Estimates, from a fitted model

For each compound: ML-estimated band gap [eV]; ML-estimated thermal conductivity κ [W m⁻¹ K⁻¹]; ML-estimated melting temperature [K]; ML-estimated elastic modulus [GPa]; ML-estimated bulk modulus B [GPa]
AgEu₀.₀₃Nd₀.₉₇Se₂ | 1.6 0.75 1472 63 57
K₃Sc(AsS₄)₂ | 2.1 1.1 916 26.6 20.2
Dy₀.₇Ho₀.₃FeO₃ | 1.9 3.6 1944 218 180
RbSmTe₂ | 2.2 1.5 1540 42.2 28.3
Zn₀.₆₅Mg₀.₃₅Se | 3.2 4.1 1545 62 59
MgSnAs₂ (I-42d, tetragonal) | 1.1 5.5 1046 60 55
BaPNO₂ (I4/mcm, tetragonal) | 5.3 3.0 1619 93 72
Sr₃N₀.₉₂O₀.₀₆As₀.₀₅Sb₀.₉₅ | 1.1 1.6 1747 92 52